Estimated by a model fitted to DFT

According to ML-predicted HSE06, interstitial Cl next to interstitial O in 4H-SiC in P63mc has a binding energy (positive if they attract) (Fermi level at mid-gap) of 1.21 eV.
According to ML-estimated HSE06, the I–I complex (I_Te–I_Te) in sphalerite-type cadmium(II) telluride has a binding energy (positive if they attract) (Fermi level at mid-gap) of -0.21 eV.
According to surrogate HSE06, the Li–Sc complex (Liᵢ–Sc_Zn) in wurtzite zinc monoxide in P6₃mc, #186 has a binding energy (positive if they attract) (Sc_Zn(+1) + Li_i(+1) → Sc_Zn–Li_i(+2)) of -0.5 eV.
At the surrogate HSE06 level, the Be–As complex (Be_Si–As_Si) in alpha-quartz silicon(IV) oxide in P3₂21, #154 shows a binding energy (positive if they attract) (As_Si(-1) + Be_Si(-2) → As_Si–Be_Si(-3)) of -1.36 eV.
At the estimated HSE06 level, interstitial Ga next to interstitial N in wurtzite GaN in P63mc shows a binding energy (positive if they attract) (Ga_i(+2) + N_i(+1) → Ga_i–N_i(+3)) of 1.03 eV.
According to ML-HSE06, the F–Mg complex (Fᵢ–Mg_Ga) in beta-gallium sesquioxide has a binding energy (positive if they attract) (Mg_Ga(-1) + F_i(0) → Mg_Ga–F_i(-1)) of 0.47 eV.
At the ML-HSE06 level, I on N's site next to Mn on Al's site in wurtzite AlN in P63mc shows a binding energy (positive if they attract) (I_N(+2) + Mn_Al(0) → I_N–Mn_Al(+2)) of 0.84 eV.
At the estimated HSE06 level, S on O's site next to Ta on Hf's site in HfO2 in Pca21 shows a binding energy (positive if they attract) (S_O(+2) + Ta_Hf(+1) → S_O–Ta_Hf(+3)) of -0.09 eV.